Surrogate-model predictions

1. PbTe(110) on a Lu₂Si₂O₇(010) substrate: estimated r²SCAN+rVV10 work of separation 0.82 J/m²
2. Ni(110) on a Ni₂Si(100) substrate: estimated r²SCAN+rVV10 work of separation 4.67 J/m²
3. Pm-3m HoHg(100) on Pbca ZnSb(100): estimated r²SCAN+rVV10 (remark: this method failed a lab check: work of separation) work of separation 2.17 J/m²
4. Hf(0001) on a SrGa₄O₇(100) substrate: estimated r²SCAN+rVV10 (remark: this method failed a lab check: work of separation) work of separation 3.51 J/m²
5. NiGe(101) on a TlErS₂(0001) substrate: estimated r²SCAN+rVV10 (remark: this method failed a lab check: work of separation) work of separation 0.58 J/m²
6. ZnTe(111)A on a CsO(010) substrate: estimated r²SCAN+rVV10 work of separation 0.66 J/m²
7. Cu(001) on a LiTaO₃(11−20) substrate: estimated r²SCAN+rVV10 (remark: this method failed a lab check: a work of adhesion's change between two substrates) work of separation 0.97 J/m²
8. Fm-3m Al(110) on Fd-3m LiZn(110): estimated r²SCAN+rVV10 work of separation 1.66 J/m²
9. Pm-3m Sc3InN(110) on P4/mbm Nb3B2(100): estimated r²SCAN+rVV10 work of separation 3.42 J/m²
10. δ-NbN(100) on a SrSe(100) substrate: estimated r²SCAN+rVV10 (remark: this method failed a lab check: work of separation) work of separation 0.72 J/m²
11. PdHg(110) on a VTc(111) substrate: estimated r²SCAN+rVV10 work of separation 3.01 J/m²
12. NbO(110) on a Rh₂S₃(010) substrate: estimated r²SCAN+rVV10 (remark: this method failed a lab check: work of separation) work of separation 3.26 J/m²